PtBi/3C-SiC(110) stack / ML-r²SCAN / interface energy 1.48 J/m²
ErGa$_3$/AlGaN$_2$(000-1) stack / ML-r²SCAN / interface energy 0.83 J/m²
PdSn/InP(001) stack / ML-r²SCAN / interface energy 0.82 J/m²
ScB2 on ZnTe(001) / ML-r²SCAN / interface energy 0.91 J/m²
Er$_5$Ga$_3$/AlGaAs$_2$(001) stack / ML-r²SCAN / interface energy -1.11 J/m²
Zr$_5$Ge$_3$/BAs(110) stack / ML-r²SCAN / interface energy 0.54 J/m²
HfN/Si(001) stack, with F segregation / ML-r²SCAN / interface energy 0.43 J/m²
V$_3$Rh/4H-SiC(0001) stack / ML-r²SCAN / interface energy 1.73 J/m²
C$_{49}$-TiSi$_2$/ZnTe(001) stack / ML-r²SCAN / interface energy 0.86 J/m²
CoPt/Si(001) stack / ML-r²SCAN / interface energy -1.33 J/m²
Be$_5$Au/ZnO(0001) stack / ML-r²SCAN / interface energy -3.88 J/m²
HfGa$_3$/InAs(001) stack / ML-r²SCAN / interface energy 0.77 J/m²
ZrNi3 on AlSb(110) / ML-r²SCAN / interface energy 0.70 J/m²
ScAg$_4$/BAs(001) stack / ML-r²SCAN / interface energy 0.38 J/m²
Pt3Pb on c-BN(001) / ML-r²SCAN / interface energy 4.24 J/m²
YS/O-terminated diamond(001) stack / ML-r²SCAN / interface energy -5.15 J/m²
TiNiGa on Si(001) / ML-r²SCAN / interface energy 0.64 J/m²
TiN/BAs(110) stack / ML-r²SCAN / interface energy 2.14 J/m²
Ti2Pd3 on β-Ga2O3(010) / ML-r²SCAN / interface energy -0.69 J/m²
Ti$_5$Ge$_3$/Si(110) stack / ML-r²SCAN / interface energy 0.45 J/m²
RuAl/Si(001) stack, with Mg segregation / ML-r²SCAN / interface energy 0.20 J/m²
Rh$_2$Sn/ZnS(001) stack / ML-r²SCAN / interface energy 1.06 J/m²
Ti$_3$Au/4H-SiC(000-1) stack / ML-r²SCAN / interface energy 1.23 J/m²
TiGe2 on GaP(110) / ML-r²SCAN / interface energy 0.89 J/m²
WC/Si(001) stack, with Ir segregation / ML-r²SCAN / interface energy 1.90 J/m²
Ca$_5$Ge$_3$/Si(110) stack, with Sc segregation / ML-r²SCAN / interface energy 0.11 J/m²
Pt$_3$Sn/c-BN(001) stack / ML-r²SCAN / interface energy 4.44 J/m²
Pt$_2$Si/4H-SiC(000-1) stack / ML-r²SCAN / interface energy 1.35 J/m²
BeCu on 6H-SiC(000-1) / ML-r²SCAN / interface energy 1.99 J/m²
YAs on InAlAs2(001) / ML-r²SCAN / interface energy 0.70 J/m²
Nb3Ge on BP(001) / ML-r²SCAN / interface energy 1.07 J/m²
TaRh$_3$/β-Ga$_2$O$_3$(001) stack / ML-r²SCAN / interface energy 1.82 J/m²